# Surrogate-model predictions for known or invented materials

According to ML-HSE06 + spin-orbit coupling, In₀.₀₆₂₅Al₀.₈₁₂₅Ga₀.₁₂₅N/InN, strained to GaN (0001) (remark: this method failed a lab check) has a hole barrier from the first layer into the second of -1.23 eV.
According to ML-DFT-r2SCAN, the interface between crystalline MgZr and HfSiO₄, with 7 interfacial O atoms per nm² (remark: a learned potential made the glass; this method failed a lab check) has an effective work function of 3.67 eV.
At the ML-r2SCAN+D3 level, a-Ge₀.₃₈Si₀.₁₁Te₀.₅₁ (remark: a learned potential made the glass) shows an estimated gap without tail states of 1.05 eV.
At the ML-r2SCAN+D4 level, HfNi₂Te₂ [Pnma, orthorhombic] shows a formation energy of -0.58 eV per atom.